Estimated by a model fitted to DFT

{"compound": "Pt (111) deposited on orthorhombic perovskite-structured YAlO3 (010)", "method": "surrogate r²SCAN+rVV10", "remark": "this method failed a lab check: a work of adhesion's change between two substrates", "ideal work of separation [J/m²]": 1.98}
{"compound": "P-3m1 Sc2C(01-11) on R-3 SbI3(0001)", "method": "surrogate r²SCAN+rVV10", "remark": "this method failed a lab check: work of separation", "ideal work of separation [J/m²]": 1.53}